{"formula": "film of SrZn2As2(0001) [P-3m1] on BaMg2Sb2(0001) [P-3m1]", "xc": "ML-r2SCAN+rVV10", "remark": "this method failed a lab check", "work of interfacial separation [J m⁻²]": 0.93}
{"formula": "CaWGeN4", "sg": "P63", "xc": "ML-r²SCAN", "bulk modulus [GPa]": 84}
{"formula": "AgNaIn10S16", "sg": "P-4m2, #115", "xc": "ML-r²SCAN", "electron effective mass m* [m0]": 0.159}
{"formula": "Ta5Mo4Pd", "sg": "P4/mmm, #123", "xc": "ML-r²SCAN", "shear modulus [GPa]": 73}
{"formula": "Sr5Ga6O14", "sg": "P21/c", "case": "Sc on Ga's site", "xc": "ML-r2SCAN with HSE06 band edges", "remark": "further charges may be stable", "(0/−) charge transition level above the VBM [eV]": 5.18}
{"formula": "NiSn2O6", "sg": "I4/mmm", "xc": "ML-r2SCAN+U", "E_f [eV per atom]": -1.33}
{"formula": "Mg2SnO4", "sg": "Pbam, #55", "case": "O monovacancy", "xc": "ML-HSE06", "remark": "further charges may be stable", "(+/0) charge transition level above the VBM [eV]": 3.00}
{"formula": "Y2SiO5(001) (X2 oxyorthosilicate type) with an Al(111) overlayer", "xc": "ML-r2SCAN+rVV10", "remark": "this method failed a lab check", "work of separation (WoS) [J m⁻²]": 1.00}
{"formula": "In0.4375Al0.25Ga0.3125As0.375P0.625/In0.1875Al0.5625Ga0.25As heterojunction, strained to GaAs (001)", "xc": "ML-HSE06 + spin-orbit coupling", "remark": "this method failed a lab check", "valence-band edge of In0.4375Al0.25Ga0.3125As0.375P0.625 above that of In0.1875Al0.5625Ga0.25As [eV]": -0.13}
{"formula": "NiAl(110) [Pm-3m]/Ba3P14(011) [P21/c] contact", "xc": "ML-r2SCAN+rVV10 with HSE06 band edges", "remark": "this method failed a lab check", "Φ_Bn [eV]": 0.87}
{"formula": "Pt(100)–1L WSi2N4 interface", "xc": "ML-r2SCAN+rVV10 with HSE06 band edges", "remark": "this method failed a lab check", "Φ_Bn [eV]": 1.91}
{"formula": "SiHfBON glass (21.6 at.% Si, 10 at.% Hf, 8.4 at.% B, 28.8 at.% O and 31.2 at.% N)", "xc": "ML-r2SCAN with HSE06's shift", "remark": "a learned potential made the glass; this method failed a lab check", "estimated optical band gap (Tauc) [eV]": 4.10}